1. NaH3Se2O6 (P21/c): ML-r2SCAN and HSE06 high-frequency dielectric constant ε∞ 2.7
2. CuInI2Br2 (P1): ML-r2SCAN meta-GGA electronic contribution to the dielectric constant from r2SCAN 4.5
3. MoAlO3 (C2/c): ML-r2SCAN+U and HSE06 high-frequency dielectric constant ε∞ 3.8
4. ZrNiSm2O6 (P21/c): ML-r2SCAN+U and HSE06 high-frequency dielectric constant ε∞ 4.3
5. CuGe2BS5 (Pna21): ML-r2SCANh high-frequency dielectric constant ε∞ 6.9
6. Ga4Zn2Y2O11 (Pm): ML-r2SCAN meta-GGA electronic contribution to the dielectric constant from r2SCAN 4.0
7. RbAu3Se2 (P-3m1): ML-r2SCAN and r2SCAN+rVV10 high-frequency dielectric constant ε∞ 6.5
8. Zr2Ba2RbN4F (I4/mmm): ML-HSE06 hybrid DFT high-frequency dielectric constant ε∞ 5.3
9. Na2SiGe2O7 (P21/c): ML-HSE06 hybrid DFT high-frequency dielectric constant ε∞ 2.5
10. Ra3CuMoOsO11 (P1): ML-HSE06 hybrid DFT high-frequency dielectric constant ε∞ 4.6
11. Cs3SO4F (I4/mcm): ML-r2SCAN meta-GGA high-frequency dielectric constant ε∞ 2.4
12. Ba7ZnNb16O48 (Pm): ML-r2SCAN meta-GGA electronic contribution to the dielectric constant from r2SCAN 4.7
13. ScBiAg2S4 (P2/m): ML-r2SCAN meta-GGA high-frequency dielectric constant ε∞ 11
14. AcLaN2 (Pmn21): ML-r2SCAN meta-GGA high-frequency dielectric constant ε∞ 7.7
15. Al3AgAs2Se2 (P-4m2): ML-HSE06 hybrid DFT high-frequency dielectric constant ε∞ 6.8
16. In2MgSiO4 (Cm): ML-r2SCAN and HSE06 high-frequency dielectric constant ε∞ 5.4
17. MgSb2F12 (P-1): ML-PBEsol+U high-frequency dielectric constant ε∞ 2.1
18. YI3 (R-3): ML-HSE06 hybrid DFT high-frequency dielectric constant ε∞ 4.0
19. CaBr2·2H2O (C2/m): ML-HSE06 hybrid DFT high-frequency dielectric constant ε∞ 2.6
20. TiHgCu2S4 (P212121): ML-HSE06 hybrid DFT high-frequency dielectric constant ε∞ 7.8
21. MoCoNi2O6 (P2/c): ML-r2SCAN+U and HSE06 high-frequency dielectric constant ε∞ 5.6
22. WMnYKO6 (P21): ML-HSE06 hybrid DFT high-frequency dielectric constant ε∞ 4.0
23. AuKCS3 (P21/m): ML-r2SCAN meta-GGA electronic contribution to the dielectric constant from r2SCAN 4.6
24. AlGaMgON2 (Cmc21): ML-r2SCAN meta-GGA electronic contribution to the dielectric constant from r2SCAN 4.1